# Values estimated by a neural network for real and hypothetical materials

With ML-r²SCAN, we obtain for La2NiRhGa4 [Amm2, no. 38] an elastic constant (C12) of 92 GPa.